ML estimates for possibly hypothetical materials (not simulated directly)

ML-DFT (r2SCAN) gives monoclinic Mn$_{2}$Zn$_{4}$CoAu$_{2}$ (P2/c, #13) an unscreened plasma frequency of 4.46 eV.